Estimated by a model fitted to DFT

The interstitial Lu atom in charge state +3 in SiO2 (α-quartz) was studied in estimated r2SCAN, where its rate-limiting migration barrier equals 0.71 eV.
C_P with a neighbouring V_P in charge state +2 in GaP (F-43m) (zinc-blende) was studied in ML-estimated HSE06, where its migration enthalpy equals 2.42 eV.
Within surrogate r2SCAN, vacancy-mediated Re diffusion in HfO2 (P21/c) (monoclinic, on Hf's site, paired with a vacancy of Hf, charge -1) is found to have a migration enthalpy of 3.8 eV.
Vacancy-mediated O_Ge (V_Ge partner) carrying total charge -2 in germanium was studied in surrogate HSE06, where its hopping barrier for long-range diffusion equals 1.33 eV.
Cl migration by the vacancy mechanism in SiC (F-43m) (3C, on Si's site, paired with a vacancy of Si, charge -1) was studied in ML-estimated HSE06, where its long-range migration barrier equals 4.93 eV.
Cr(i) in the +2 charge state in Al2O3 (C2/m) (θ-phase) was studied in surrogate r2SCAN, where its rate-limiting migration barrier equals 0.72 eV.
Within surrogate r2SCAN, Co interstitial, q = +2 in ZrO2 (P21/c) (monoclinic) is found to have an activation energy for migration of 3.14 eV.